The following values are all machine-learning estimates of the named functional's results, rather than calculations or measurements. Some random noise has been added.

For reference, the ML-DFT-r2SCAN segregation energy (negative when the best interface site is more stable than a site inside the semiconductor) for the Al_i defect sitting between the LaZn4 (relaxed from COD 2018489) film and the Si (100) surface (remark: an idealized interface) is about -2.8 eV.
The binding energy (positive if they attract) (between neutral defects) obtained with ML-DFT-HSE06 for W on B's site next to interstitial Zn in cubic BAs (F-43m) is 2.8 eV.
Modelling a single Al2ZnV defect in diamond cubic Si (Fd-3m) with ML-DFT-HSE06, one finds that the overall cluster binding energy (all species neutral, positive when more stable than the fully separated parts) is 4.5 eV.
[ML-DFT-HSE06] The binding energy (positive if they attract) (between neutral defects) for Ta on Ge's site next to interstitial Ag in zinc-blende SiGe (F-43m, an ordered alloy) is about 1.08 eV.
When Cl on O's site next to interstitial Nb in bixbyite In2O3 (Ia-3) is treated with ML-DFT-HSE06, the pair binding energy (positive = bound) for neutral defects is -1.21 eV.
If you need the association energy for neutral pair from neutral constituents (energy cost of separating the pair) for a vacancy of Ge next to Ta on Ge's site in diamond-cubic Ge (Fd-3m), ML-DFT-HSE06 gives 2.5 eV.
Here the association energy (neutral pair from neutral constituents, positive if bound) for the In-W pair (In_Si–W_Si) in zinc blende SiGe (F-43m, No. 216, ordered alloy phase) is given by ML-DFT-HSE06 as 0.3 eV.
